Machine-learning estimates, not calculations

Formula; Functional; Work of separation per unit area [J m⁻²]
Pmmn Ag3Sn(100) on Cmcm TiSi2(010); estimated r²SCAN+rVV10; 2.16